Estimates, from a fitted model

compound | ML-estimated melting temperature T_m [K]
Sn4As0.1P2.55: 792
MnC2O4 (Fd-3m, cubic): 981
RbSi8: 1253
Rb3TbCl6: 1073
ReSi12: 1410
RbNiI3: 875
DyO4: 1203
KCdBr3: 703
PbBr4 (C2/c, monoclinic): 396
ScW: 2103
Cd3Mo2I6O24: 808
Y2Tl2SiBi2S9: 1199
YPd2: 1781
LiScTe2: 1469
Sm2Cd5Si2Ge2: 1138
Ba3Nb4O16Te: 1693